Surrogate-model predictions

Within surrogate r2SCAN+rVV10, IrO2 (100) (P42/mnm)/Ni5Ge3 (100) (C2) is found to have a separation work of 2.75 J/m2.
Within surrogate r2SCAN+rVV10, La(001) on B-ended W2B(001) (CuAl2 structure) (remark: this method has passed no lab check, and failed one on pairs that react) is found to have an ideal work of separation (W_sep) of 3.09 J/m2.
Bi2Al4O9 (100) (Pbam)/GaAs (110) (F-43m) was studied in surrogate r2SCAN+rVV10, where its separation work equals 0.63 J/m2.
Within surrogate r2SCAN+rVV10, Si (100) (Fd-3m)/Ba2CaWO6 (110) (I4/m) is found to have a separation work of 1.12 J/m2.
Im-3m Mo(111) on R-3m PdCoO2(0001) was studied in surrogate r2SCAN+rVV10, where its separation work equals 5.2 J/m2.
Nb2GaC (0001) (P63/mmc)/InP (111)B (F-43m) was studied in surrogate r2SCAN+rVV10 (remark: this method failed a lab check: work of separation), where its separation work equals 3.69 J/m2.
Within surrogate r2SCAN+rVV10, Cc BiScO3(010) on Pnma SrHfO3(001) is found to have a separation work of 2.25 J/m2.
TaIrTe4 (001) (Pmn21)/CuS (0001) (P63/mmc) was studied in surrogate r2SCAN+rVV10, where its separation work equals 0.84 J/m2.
Within surrogate r2SCAN+rVV10, Cmcm Nb2B3(010) on F-43m CdTe(110) (remark: this method failed a lab check: work of separation) is found to have a separation work of 1.92 J/m2.
HfB12 (100) (Fm-3m)/LaZn5 (10-10) (P6/mmm) was studied in surrogate r2SCAN+rVV10, where its separation work equals 3.18 J/m2.
VRh3 (110) (Pm-3m)/YPt3 (100) (Pm-3m) was studied in surrogate r2SCAN+rVV10, where its separation work equals 4.99 J/m2.
NdMg2 (111) (Fd-3m)/MoGe2 (001) (Pnma) was studied in surrogate r2SCAN+rVV10, where its separation work equals 2.81 J/m2.
Within surrogate r2SCAN+rVV10, GaAs (110) (F-43m)/XeF4 (10-2) (P21/c) is found to have a separation work of 2.29 J/m2.
Within surrogate r2SCAN+rVV10, PtGe (001) (Pnma)/Ti3Al (10-10) (P63/mmc) is found to have a separation work of 3.43 J/m2.
Within surrogate r2SCAN+rVV10, Fm-3m Na2S(111) on Fm-3m Li2S(110) is found to have a separation work of 0.44 J/m2.
Within surrogate r2SCAN+rVV10, P4/mmm NbRu(110) on Cmcm Nb2B3(111) is found to have a separation work of 4.43 J/m2.
Ni2Si (100) (Pnma)/Mo2C (101) (Pbcn) was studied in surrogate r2SCAN+rVV10, where its separation work equals 4.5 J/m2.
Within surrogate r2SCAN+rVV10, MgPd (110) (Pm-3m)/Re (10-10) (P63/mmc) is found to have a separation work of 3.35 J/m2.
Within surrogate r2SCAN+rVV10, La (0001) (P63/mmc)/AlP (110) (F-43m) (remark: this method failed a lab check: work of separation) is found to have a separation work of 1.87 J/m2.
Within surrogate r2SCAN+rVV10, Sc3InN (110) (Pm-3m)/KAuO2 (010) (Pmmm) (remark: this method failed a lab check: work of separation) is found to have a separation work of 2.69 J/m2.
BaNbO3 (100) (Pm-3m)/TaN (11-20) (P-62m) was studied in surrogate r2SCAN+rVV10, where its separation work equals 2.26 J/m2.
Within surrogate r2SCAN+rVV10, HfN (100) (Fm-3m)/MoSi2 (110) (I4/mmm) is found to have a separation work of 2.6 J/m2.
Within surrogate r2SCAN+rVV10, Pm-3m ZrRh3(100) on Fd-3m ZnAl2O4(100) (remark: this method failed a lab check: work of separation) is found to have a separation work of 3.11 J/m2.
Within surrogate r2SCAN+rVV10, Rh(111) on Zr-ended SrZrO3(010) (orthorhombic perovskite structure) (remark: this method failed a lab check: a work of adhesion's change between two substrates) is found to have an ideal work of separation (W_sep) of 1.64 J/m2.
Pm-3m ScPt3(100) on P-4m2 Si3Ge(210) [diamond structure (310)] was studied in surrogate r2SCAN+rVV10 (remark: this method failed a lab check: work of separation), where its separation work equals 3.85 J/m2.
Within surrogate r2SCAN+rVV10, a Rh (111) coating on ZrO2 (111) (baddeleyite type) (remark: this method failed a lab check: a work of adhesion's change between two substrates) is found to have an ideal work of separation (W_sep) of 1.43 J/m2.
Within surrogate r2SCAN+rVV10, P21/c Ba2Bi2O5(10-1) on P63/m Si3N4(10-10) is found to have a separation work of 1.75 J/m2.
Within surrogate r2SCAN+rVV10, ZrTe2 (0001) (P-3m1)/Pt (110) (Fm-3m) is found to have a separation work of 1.64 J/m2.
Within surrogate r2SCAN+rVV10, Sr4As2O (001) (I4/mmm)/BaSnF6 (11-20) (R-3) is found to have a separation work of 0.53 J/m2.
Pm-3m CsAu(110) on Pm-3m CsPbBr3(110) was studied in surrogate r2SCAN+rVV10, where its separation work equals 0.35 J/m2.
Hf (10-10) (P63/mmc)/Na2PtO2 (001) (Immm) was studied in surrogate r2SCAN+rVV10 (remark: this method failed a lab check: work of separation), where its separation work equals 1.45 J/m2.
Within surrogate r2SCAN+rVV10, Ru (10-10) (P63/mmc)/Si2N2O (110) (Cmc21) (remark: this method failed a lab check: work of separation) is found to have a separation work of 2.2 J/m2.